Machine-learning estimates, not calculations

formula, case, theory, result
monoclinic HfO₂, lithium at the hafnium position paired with a chromium interstitial defect, ML-predicted HSE06, association energy (isolated defects minus complex) for (Li_Hf–Crᵢ) (q = +1) from Li_Hf (q = -2) + Crᵢ (q = +3) 4.08 eV
4H-SiC, phosphorus at the silicon position paired with a vacancy on the silicon sublattice, surrogate HSE06, association energy (isolated defects minus complex) for (P_Si–V_Si) (q = -2) from P_Si (q = +1) + V_Si (q = -3) 1.6 eV